monolayer PtTe2 on VSe2
functional: ML-r2SCAN+rVV10 with HSE06 band edges
remark: this method failed a lab check
electron barrier: 0.83 eV

cubic Ag₄SCl₂ (#227), neutral chlorine vacancy (VCl), Cl-rich
functional: ML-r2SCAN+rVV10
defect formation energy: 2.41 eV

Pa3Se4 (C2/m)
functional: ML-DFT (PBEsol)
resistivity at 300 K: 125 μΩ cm

trigonal LuCuSe₂ (lutetium copper selenide) (#156)
functional: ML-r2SCAN+rVV10
energy of formation: -1.34 eV per atom

Fm3̄m MgO(100) on R3̄ CaPdF₆(011̄2)
functional: ML-r2SCAN+rVV10 with HSE06 band edges
valence offset (film less substrate): 2.52 eV

triclinic C₁₃H₁₂Br₂N₂Zn (#2)
functional: ML-r2SCAN+rVV10
mean electron mass: 6.6 electron masses

As2GaSe3 (P-3m1), neutral Ga vacancy, Ga-rich
functional: ML-r2SCAN+rVV10
defect formation energy: 1.58 eV

a-Fe₀.₄₈Co₀.₃₇Zr₀.₁₅
functional: ML-r2SCAN meta-GGA
remark: a learned potential made the glass
density: 7.88 g/cm³